Output of a DFT surrogate for known or invented materials (not first-principles results).

[ML-r2SCAN] ZnGe8S (Imm2, #44), Vac_S⁰, S-rich limit: E_form = 3.17 eV
[ML-r2SCAN] gadolinium aluminum garnet (Ia-3d, #230), Vac_O⁰, O-rich limit: E_form = 6.93 eV
[ML-r2SCAN] intermetallic CeIrGa (Imma, #74), Vac_Ga⁰, Ga-rich limit: E_form = 2.00 eV
[ML-r2SCAN+rVV10] Ba4P2Se (Pnma, #62), Vac_Se⁰, Se-rich limit: E_form = 4.88 eV
[ML-r2SCAN] Np3BiO2 (neptunium bismuth oxide) (I4/mmm, #139), Vac_Np⁰, Np-rich limit: E_form = 1.34 eV
[ML-r2SCAN] intermetallic Ti2CuSn2Au (Pmmm, #47), Vac_Ti⁰, Ti-rich limit: E_form = 1.20 eV
[ML-r2SCAN] AgCuWS4 (silver copper tungsten sulfide) (I222, #23), Vac_S⁰, S-rich limit: E_form = 2.61 eV
[ML-r2SCAN] Ca3BiN3 (calcium bismuth nitride) (P63/m, #176), Vac_N⁰, N-rich limit: E_form = 0.61 eV
[ML-r2SCAN] intermetallic La4PtCu3 (Pmm2, #25), Vac_La⁰, La-rich limit: E_form = 2.14 eV
[ML-r2SCAN] Ni2GeSi (P21/m), neutral Ge vacancy, Ge-rich: E_form = 1.47 eV
[ML-r2SCAN] Hf3Fe8Si (hafnium iron silicide) (R3m, #160), Vac_Fe⁰, Fe-rich limit: E_form = 2.11 eV
[ML-r2SCAN] Pu5Mn3 (I4/mcm), neutral Mn vacancy, Mn-rich: E_form = 1.06 eV
[ML-r2SCAN] Ti2Al2GaC3 (titanium aluminum gallium carbide) (P63/mmc, #194), Vac_C⁰, C-rich limit: E_form = 1.20 eV
[ML-r2SCAN] LiBrF4 (P4/nmm, #129), Vac_Br⁰, Br-rich limit: E_form = 2.79 eV
[ML-r2SCAN] ZrReN2 (Pnma), neutral N vacancy, N-rich: E_form = 0.99 eV
[ML-r2SCAN] intermetallic PtTlPb (P4/mbm, #127), Vac_Tl⁰, Tl-rich limit: E_form = 0.83 eV